| formula | symmetry | method | result |
|---|---|---|---|
| Ca3TiZr2N6 | C2/m | ML-r2SCAN | clamped-ion dielectric permittivity ε(∞) 9.3 |
| ZnSe2 | Pa-3 | ML-r2SCAN | electronic dielectric permittivity ε$_{el}$ (r2SCAN meta-GGA) 10.1 |
| CaMg$_3$Co$_3$Cu$_4$SnO$_{12}$ | P2$_1$/c, no. 14 | ML-HSE06 | clamped-ion dielectric permittivity ε(∞) 4.49 |
| BaMgSiTe$_4$ | I$\bar{4}$, no. 82 | ML-r2SCAN | electronic dielectric permittivity ε$_{el}$ (r2SCAN meta-GGA) 6.40 |